| Formula | Symmetry | System | Method | Remark | Result |
|---|---|---|---|---|---|
| Cd5SSe4 | I-4m2, no. 119 | - | ML-r2SCANh | without LO-TO splitting | highest optical phonon frequency at Γ 256 cm⁻¹ |
| rhombohedral RbSmSe2(10-14)/rutile CoF2(100) junction | - | - | ML-r2SCAN+rVV10 with HSE06 band edges | 4f levels left out | VBO (RbSmSe2 − CoF2) 2.0 eV |
| Rh5RuIrV2La31 | Pmma, no. 51 | - | ML-r²SCAN | - | estimated energy band gap 0.0 eV |
| Sn2ZnCaO6 | C2/c, no. 15 | - | ML-HSE06 | - | estimated energy band gap 3.3 eV |
| HfCu2Br6 | R-3, no. 148 | - | ML-r2SCAN+rVV10 | - | shear elastic modulus 10 GPa |
| Bi4Cd2Ti3BaO15 | P-1, no. 2 | - | ML-HSE06 | - | electronic dielectric constant 5.1 |
| cubic SrS(100) with an orthorhombic RuP2(101) overlayer | - | - | ML-r2SCAN+rVV10 | this method failed a lab check | work of separation (WoS) 0.8 J m-2 |
| Na2CrO4 | Fd-3m | (100) surface | ML-r²SCAN | - | IP 6.5 eV |